Output of a DFT surrogate for possibly hypothetical materials (not first-principles results)

With ML-r2SCAN+rVV10, we obtain for Sr9Ca3P4N4 (space group P21/m) (remark: without LO-TO splitting) a highest phonon wavenumber at q = 0 (without LO–TO splitting) of 486 cm^-1.
Calculations on aluminum tantalum oxide (AlTaO4) (space group Pm, No. 6) with ML-r2SCANh (remark: without LO-TO splitting) yield a highest phonon wavenumber at q = 0 (without LO–TO splitting) of 913 cm^-1.
With ML-r²SCAN, we obtain for As4 Cu1 Ge1 Rh3 S4 (space group P-1, No. 2) (remark: without LO-TO splitting) a highest phonon wavenumber at q = 0 (without LO–TO splitting) of 383 cm^-1.
With ML-r²SCAN, we obtain for As2 Lu1 Na1 O7 (space group C2, No. 5) (remark: without LO-TO splitting) a highest phonon wavenumber at q = 0 (without LO–TO splitting) of 939 cm^-1.
Calculations on Ni4Ge3Pd2O14 (space group P21/c) with ML-r2SCAN+U (remark: without LO-TO splitting) yield a highest phonon wavenumber at q = 0 (without LO–TO splitting) of 775 cm^-1.
Calculations on Zn4Te3S (space group Pmn21) with ML-r2SCAN+rVV10 (remark: without LO-TO splitting) yield a highest phonon wavenumber at q = 0 (without LO–TO splitting) of 293 cm^-1.
With ML-r²SCAN, we obtain for zinc tin oxide (Zn2SnO4) (space group Cmmm, No. 65) (remark: without LO-TO splitting) a highest phonon wavenumber at q = 0 (without LO–TO splitting) of 659 cm^-1.
Calculations on calcium tungsten oxide (Ca3WO6) (space group P21/c, No. 14) with ML-r²SCAN (remark: without LO-TO splitting) yield a highest phonon wavenumber at q = 0 (without LO–TO splitting) of 810 cm^-1.
With ML-r²SCAN, we obtain for mercury strontium sulfide (HgSrS2) (space group P1, No. 1) (remark: without LO-TO splitting) a highest phonon wavenumber at q = 0 (without LO–TO splitting) of 349 cm^-1.
With ML-r2SCAN+rVV10, we obtain for Ca3Ga2As4 (space group C2/c) (remark: without LO-TO splitting) a highest phonon wavenumber at q = 0 (without LO–TO splitting) of 278 cm^-1.
Calculations on copper tantalum oxide (CuTa3O8) (space group Pmma, No. 51) with ML-r²SCAN (remark: without LO-TO splitting) yield a highest phonon wavenumber at q = 0 (without LO–TO splitting) of 908 cm^-1.
With ML-r²SCAN, we obtain for O1 Se1 Zn2 (space group Cmc21, No. 36) (remark: without LO-TO splitting) a highest phonon wavenumber at q = 0 (without LO–TO splitting) of 500 cm^-1.